Estimated by a model fitted to DFT

I$\bar{4}$2m V$_3$S(101) with a Pm$\bar{3}$m NbRh$_3$(111) overlayer was studied in estimated r2SCAN+rVV10, where its work of interfacial separation equals 4.12 J m⁻².
Fm$\bar{3}$m Co(100) with a Pnma TiSi(210) overlayer was studied in estimated r2SCAN+rVV10, where its work of interfacial separation equals 4.56 J m⁻².